Estimates for ideal, clean interfaces

| compound | functional | remark | work of separation W_sep [J/m²] |
|---|---|---|---|
| NbAu2 (10-10)/TiH2 (101) junction | ML-r2SCAN+rVV10 | - | 3.51 |
| ZrSi2 (021)/Ga (111) junction | ML-r2SCAN+rVV10 | - | 1.78 |
| Cmcm HfTe5(010) on Fm-3m TbN(100) | ML-r2SCAN+rVV10 | this method failed a lab check: work of separation | 0.52 |
| Fm-3m Ac(111) on Fm-3m Co2MnGe(111) | ML-r2SCAN+rVV10 | - | 3.59 |
| Pbcn FeAl3Si2(001) on R-3m RbNdO2(0001) | ML-r2SCAN+rVV10 | this method failed a lab check: work of separation | 0.53 |
| Ta2Se (001)/Si (100) junction | ML-r2SCAN+rVV10 | this method failed a lab check: work of separation | 0.61 |
| Rh (110)/Cu (100) junction | ML-r2SCAN+rVV10 | - | 3.69 |
| Ir3Si (001)/MoP2 (010) junction | ML-r2SCAN+rVV10 | - | 3.34 |
| YCu5 (10-10)/NiAl (110) junction | ML-r2SCAN+rVV10 | - | 2.84 |
| Ta-terminated Ta2B (001) covered by Cd (0001) | ML-r2SCAN+rVV10 | this method has passed no lab check, and failed one on pairs that react | 2.6 |
| WB (001)/RbTbSe2 (10-14) junction | ML-r2SCAN+rVV10 | this method failed a lab check: work of separation | 0.86 |
| MnIr (112)/Ti (10-11) junction | ML-r2SCAN+rVV10 | - | 5.04 |